Surrogate-model predictions (not first-principles results)

an ML model of a learned potential gives a-SiAlTiOxNy (Si:Al:Ti = 71:22:7, O:N = 72:28) a density of 2.6 g/cm3.
ML-DFT (r2SCAN) gives RuGa on AlGaN2(10-10) an interfacial energy of 1.9 J m-2.
ML-DFT (r2SCAN) predicts that Sb3Sc in contact with HfSiO4 (remark: a learned potential made the glass) has an ideal work of separation with unrelaxed surfaces of 1.0 J m-2.
ML-r²SCAN with HSE06 band edges predicts that α-Ga2O3 (0001) covered by YGe (remark: this method failed a lab check) has an n-type Schottky barrier of 0.1 eV.
ML-r²SCAN+rVV10 gives BGe2P (space group I-42d, tetragonal) a modulus of elasticity in shear of 97 GPa.
ML-DFT (r2SCAN) predicts that AgGa4IrY4 (space group C2/m, monoclinic) has a Drude plasma energy ħΩ_p of 2.6 eV.
ML-DFT (PBEsol) gives AsCo3(211) (space group Pm-3n, cubic) an E_vac − E_F of 4.7 eV.
an ML model of the study of adsorption in HSE06+D4 (starting from r²SCAN's structures) gives B2MgO6Ti(10-14) (space group R-3, rhombohedral) an energy change on hydrogen adsorption using the HSE06 hybrid functional with Grimme's D4 dispersion of -0.1 eV.